Predictions of a model fitted to DFT for known or invented materials.

crystalline Ru3W deposited on hafnium oxide, with 2 O/nm² at the interface by ML-DFT-r2SCAN (remark: a learned potential made the glass) => unrelaxed work of separation 2.2 J/m²
amorphous Al34.8Y5.2O60 by ML-DFT-r2SCAN (remark: a learned potential made the glass) => static relative permittivity εr 10
Ti3PdSe6 [R-3] by ML-DFT-r2SCAN => bulk modulus B0 61 GPa
Re(0001) on BaO-ended BaZrO3(001) (cubic perovskite structure) by ML-r2SCAN+rVV10 (remark: this method failed a lab check) => work of separation W_sep 0.9 J/m²
rhodium ditelluride–monolayer tin monoxide interface by ML-r2SCAN+rVV10 with HSE06 band edges (remark: this method failed a lab check) => electron injection barrier 2.2 eV
CePaVCoO8 [P2/c] by ML-r2SCAN+U+rVV10 => predicted energy gap 1.1 eV
YReCo [Imma], (011) surface by ML-DFT-r2SCAN => E_surf 1.9 J/m²
C6H4CdNO5P [P21/c] by ML-r2SCAN+rVV10 => mh 4 m₀